Machine-learning estimates, not calculations

Calculations on Al on In moving with a neighbouring V_In in the -3 charge state in InP (zinc-blende) with ML-estimated r2SCAN yield a diffusion barrier of 2.26 eV.

Calculations on Ta(B) diffusing via V(B) [0] in BAs (zinc-blende) with ML-predicted HSE06 yield a migration barrier of 3.92 eV.